Surrogate-model predictions

Mo(110)/Si3N4(10−10) (α-silicon nitride type) by estimated r²SCAN+rVV10 (remark: this method failed its lab check) -> work of separation 3.3 J m-2
Pd3Sn(100) on CoB(210) by estimated r²SCAN+rVV10 -> work of separation 3.9 J m-2
Ir(110) on NiAl(110) by estimated r²SCAN+rVV10 -> work of separation 4.5 J m-2
ThN(100) on Ni2Si(001) by estimated r²SCAN+rVV10 -> work of separation 3.3 J m-2
YB12(100) on Nb(110) by estimated r²SCAN+rVV10 -> work of separation 4.8 J m-2
Ti3AlC2(0001) on CoGa(110) by estimated r²SCAN+rVV10 -> work of separation 4.4 J m-2
Cmc21 Ge2ON2(110) on C2/c Nb2O5(100) by estimated r²SCAN+rVV10 -> work of separation 1.8 J m-2
LaGa2(0001) on ZrIr3(111) by estimated r²SCAN+rVV10 -> work of separation 3.7 J m-2
FeAl6(111) on Nb(100) by estimated r²SCAN+rVV10 -> work of separation 3.8 J m-2
CuPd(110)/rutile-type ZnF2(100) by estimated r²SCAN+rVV10 (remark: this method has passed no lab check, and failed one on pairs that react) -> work of separation 0.5 J m-2
CuSe2(010) on CrB(111) by estimated r²SCAN+rVV10 -> work of separation 1.6 J m-2
c-BN(100) on TiS3(001) by estimated r²SCAN+rVV10 -> work of separation 0.8 J m-2